Compound & Symmetry & Case & Theory & Enthalpy of solution from the pure element [eV] \\
\hline
V & Im-3m & isolated Au impurity & ML-r2SCAN meta-GGA & -0.63 \\
bcc W & - & isolated Pd impurity & ML-r2SCAN meta-GGA & 1.48 \\
Al & Fm-3m & isolated Te impurity & ML-r2SCAN meta-GGA & 1.79 \\
Mn & I-43m & isolated Ti impurity & ML-r2SCAN meta-GGA & -0.53 \\
Sn & Fd-3m & isolated Si impurity & ML-r2SCAN meta-GGA & 0.75 \\
Tc & Pm-3n & isolated Ni impurity & ML-r2SCAN meta-GGA & -0.17 \\
Ir & Fm-3m & isolated Mo impurity & ML-r2SCAN meta-GGA & -1.18 \\
In & I4/mmm & dilute Cu solute & ML-r2SCAN meta-GGA & 0.77 \\
fcc Ni & - & isolated Cu impurity & ML-r2SCAN meta-GGA & 0.18 \\
Ti & P6_3/mmc & isolated Nb impurity & ML-r2SCAN meta-GGA & 0.39 \\